Estimates, from a fitted model

Columns: ML-estimated band gap [eV]; ML-estimated high-frequency dielectric constant
Zn2CaCs4Br10 5.25 2.9
NiEuGaO4 2.75 4.4
SiS (C2/m) 1.63 6.6
La4TiO4S4 1.40 5.9
ZnGa2S0.2Se3.8 2.51 6.4
AgLi2Si3 0.66 14
Sr0.3Ca0.27Mg0.03MoPb0.4O4 3.46 4.3
InBa4P1.92Cl4.08 1.67 4.8